Calculated results with some random noise added

Within approximate HSE06 hybrid DFT, a Ca-for-La substitution neighboring a missing La atom (Ca_La–v_La) in rhombohedral perovskite lanthanum aluminum oxide (remark: the host may rearrange around Ca_La–v_La(+1); a lower state of Ca_La–v_La(+1) may be missing) is found to have a pairing energy ((Ca_La–v_La)^+ from Ca_La^0 + v_La^+, positive = bound) of 1.66 eV.